A fitted model's guesses for materials that may not exist (not simulated directly).

crystal; method; result
Li2S(111) on top of hexagonal BN(0001); ML-r2SCAN+rVV10 with HSE06 band edges; valence-band offset (Li2S minus BN) 1.75 eV
HfS3(001) on top of GeSe(100); ML-r2SCAN+rVV10 with HSE06 band edges; valence-band offset (HfS3 minus GeSe) -1.57 eV
cubic ZrO2(111) on top of tetragonal La2O2S(103); ML-r2SCAN+rVV10 with HSE06 band edges; valence-band offset (ZrO2 minus La2O2S) -1.79 eV
SiSe2(100) on top of SnO2(100); ML-r2SCAN+rVV10 with HSE06 band edges; valence-band offset (SiSe2 minus SnO2) 2.48 eV
CaPtF6(01-12) on top of Si(111); ML-r2SCAN+rVV10 with HSE06 band edges; valence-band offset (CaPtF6 minus Si) -3.02 eV
BaSiN2(010) on top of GaAs(110); ML-r2SCAN+rVV10 with HSE06 band edges; valence-band offset (BaSiN2 minus GaAs) 0.73 eV
MoSe2(0001) on top of YScO3(100), lattice match 2; ML-r2SCAN+rVV10 with HSE06 band edges; valence-band offset (MoSe2 minus YScO3) 1.68 eV
R-3m CdCl2(0001) on Pbam PbZrO3(001); ML-r2SCAN+rVV10 with HSE06 band edges; valence-band offset (CdCl2 minus PbZrO3) -3.23 eV